Machine-learning estimates, not calculations

{"compound": "Pm-3m TiIr3(111) on I41/amd SrCu2O2(100)", "method": "ML-predicted r2SCAN+rVV10", "remark": "this method failed a lab check: work of separation", "work of separation W_sep [J/m²]": 2.1}